Surrogate-model predictions

## cubic LaSn<sub>3</sub>(100) with a cubic BaMoO<sub>3</sub>(110) overlayer
ML-predicted r2SCAN+rVV10 results
work of separation: 1.16 J/m²

## film of Re(0001) on Mo-terminated Mo<sub>2</sub>B(001)
ML-predicted r2SCAN+rVV10 results
remark: this method has passed no lab check, and failed one on pairs that react
work of separation: 5.78 J/m²